{"formula": "N-terminated diamond(001) with a PtTe2 overlayer", "xc": "ML-r2SCAN with HSE06 band edges", "remark": "this method failed a lab check", "electron injection barrier [eV]": 3.25}
{"formula": "YS on c-BN(001)", "xc": "ML-r2SCAN with HSE06 band edges", "remark": "this method failed a lab check", "electron injection barrier [eV]": 3.21}
{"formula": "GaAs(001) with a TiCu2Al overlayer", "xc": "ML-r2SCAN with HSE06 band edges", "remark": "this method failed a lab check", "electron injection barrier [eV]": 0.42}
{"formula": "Ge(001) with a Ni overlayer", "xc": "ML-r2SCAN with HSE06 band edges", "remark": "this method failed a lab check", "electron injection barrier [eV]": 0.59}
{"formula": "ZnO(000-1) with a TiNi2Ga overlayer", "xc": "ML-r2SCAN with HSE06 band edges", "remark": "this method failed a lab check", "electron injection barrier [eV]": 0.19}
{"formula": "β-Ga2O3(001) with a NbCr2 overlayer", "xc": "ML-r2SCAN with HSE06 band edges", "remark": "this method failed a lab check", "electron injection barrier [eV]": 0.15}
{"formula": "HfOs on Si(001), with segregated Se", "xc": "ML-r2SCAN with HSE06 band edges", "remark": "this method failed a lab check", "electron injection barrier [eV]": 0.24}
{"formula": "AlGaN2(10-10) with a TiPdGe overlayer", "xc": "ML-r2SCAN with HSE06 band edges", "remark": "this method failed a lab check", "electron injection barrier [eV]": 1.53}
{"formula": "diamond(001) with an YZn overlayer", "xc": "ML-r2SCAN with HSE06 band edges", "remark": "this method failed a lab check", "electron injection barrier [eV]": 4.48}
{"formula": "V on Ge(110)", "xc": "ML-r2SCAN with HSE06 band edges", "remark": "this method failed a lab check", "electron injection barrier [eV]": 0.58}
{"formula": "4H-SiC(000-1) with a LaRh3 overlayer", "xc": "ML-r2SCAN with HSE06 band edges", "remark": "this method failed a lab check", "electron injection barrier [eV]": 1.30}
{"formula": "Ge(001) with a Ti2Pd3 overlayer", "xc": "ML-r2SCAN with HSE06 band edges", "remark": "this method failed a lab check", "electron injection barrier [eV]": 0.54}
{"formula": "BP(001) with a Ni2In3 overlayer", "xc": "ML-r2SCAN with HSE06 band edges", "remark": "this method failed a lab check", "electron injection barrier [eV]": 1.26}
{"formula": "4H-SiC(0001) with a HfGe2 overlayer", "xc": "ML-r2SCAN with HSE06 band edges", "remark": "this method failed a lab check", "electron injection barrier [eV]": 1.08}
{"formula": "Ga2AsP(110) with a Pt2Sn3 overlayer", "xc": "ML-r2SCAN with HSE06 band edges", "remark": "this method failed a lab check", "electron injection barrier [eV]": 1.21}
{"formula": "H-terminated diamond(111) with a WIr3 overlayer", "xc": "ML-r2SCAN with HSE06 band edges", "remark": "this method failed a lab check", "electron injection barrier [eV]": 4.68}
{"formula": "GaP(001) with an YPd3 overlayer", "xc": "ML-r2SCAN with HSE06 band edges", "remark": "this method failed a lab check", "electron injection barrier [eV]": 1.15}
{"formula": "AlGaN2(0001) with a Sm overlayer", "xc": "ML-r2SCAN with HSE06 band edges", "remark": "this method failed a lab check; 4f levels left out", "electron injection barrier [eV]": 0.85}
{"formula": "diamond(110) with a ScPd overlayer", "xc": "ML-r2SCAN with HSE06 band edges", "remark": "this method failed a lab check", "electron injection barrier [eV]": 4.36}
{"formula": "Ge(001) with a Ti3Cu4 overlayer", "xc": "ML-r2SCAN with HSE06 band edges", "remark": "this method failed a lab check", "electron injection barrier [eV]": 0.47}
{"formula": "NbGa3 on GaN(000-1)", "xc": "ML-r2SCAN with HSE06 band edges", "remark": "this method failed a lab check", "electron injection barrier [eV]": 0.23}
{"formula": "Zr3In on Si(111), with segregated As", "xc": "ML-r2SCAN with HSE06 band edges", "remark": "this method failed a lab check", "electron injection barrier [eV]": 0.30}
{"formula": "Ta3Sn on O-terminated diamond(111)", "xc": "ML-r2SCAN with HSE06 band edges", "remark": "this method failed a lab check", "electron injection barrier [eV]": 3.48}
{"formula": "AlN(000-1) with a ScNiGa2 overlayer", "xc": "ML-r2SCAN with HSE06 band edges", "remark": "this method failed a lab check", "electron injection barrier [eV]": 2.01}